Estimates for ideal, clean interfaces

Compound  Method  Remark  Work of separation [J/m²]
TiO₂ (100) [P4₂/mnm] grown on trigonal Tm₂O₂S (011̄1)  ML-predicted r2SCAN+rVV10  -  0.9
delafossite PtCoO₂ (0001) grown on tetragonal TiAlN₂ (001) [rock salt (100)]  ML-predicted r2SCAN+rVV10  -  5.11
Pmc21 InGaN2(100) [wurtzite (11-20)] on C2/m Al2O3(100)  ML-predicted r2SCAN+rVV10  -  0.81
Fm-3m InTe(111) on Cmcm CaTi2O4(001)  ML-predicted r2SCAN+rVV10  -  1.4
rhombohedral InF₃ (101̄4) grown on ferroelectric orthorhombic ZrO₂ (110)  ML-predicted r2SCAN+rVV10  -  2.6
orthorhombic FeAl₃Si₂ (100) grown on tetragonal La₂O₂Te (103)  ML-predicted r2SCAN+rVV10  this method failed a lab check: work of separation  1.09
tetragonal CdSiAs₂ (110) grown on chalcopyrite MgGeP₂ (110)  ML-predicted r2SCAN+rVV10  -  1.57
L12 NbRh₃ (110) grown on orthorhombic HfSi (110)  ML-predicted r2SCAN+rVV10  -  4.94
orthorhombic IrGe (101) grown on hexagonal Tc (0001)  ML-predicted r2SCAN+rVV10  -  3.91
P63/mmc AgAlO2(10-10) on Pbca PdSe2(001)  ML-predicted r2SCAN+rVV10  -  0.42
cubic HfO₂ (111) grown on cubic C (100)  ML-predicted r2SCAN+rVV10  -  2.31
trigonal ZrTe₂ (0001) grown on orthorhombic Mo₂C (101)  ML-predicted r2SCAN+rVV10  -  1.73
hexagonal Ho (101̄0) grown on tetragonal TiAl₃ (001)  ML-predicted r2SCAN+rVV10  -  2.95
hexagonal TiB₂ (101̄2) grown on hexagonal NiAs (101̄0)  ML-predicted r2SCAN+rVV10  -  2.58
α-Ti₃SiC₂ (0001) grown on cubic SiGe (110)  ML-predicted r2SCAN+rVV10  this method failed a lab check: work of separation  3.88
P4/mmm CuAu(001) on R-3m Cs2O(10-14)  ML-predicted r2SCAN+rVV10  this method failed a lab check: work of separation  0.65